{"formula": "SrIrZnSn", "sg": "R3m", "xc": "ML-DFT-r2SCAN", "formation energy from the elements [eV/atom]": -0.46}
{"formula": "amorphous Al65La19Hf16 oxide", "xc": "ML-r2SCAN with HSE06's shift", "remark": "a learned potential made the glass; this method failed a lab check", "predicted optical band gap (Tauc) [eV]": 6.03}
{"formula": "Sn3Al5", "sg": "Cmmm", "xc": "ML-DFT-r2SCAN", "shear elastic modulus [GPa]": 14.6}
{"formula": "Rb13Li5SeO8", "sg": "P-1", "xc": "ML-DFT-HSE06", "predicted Eg [eV]": 2.57}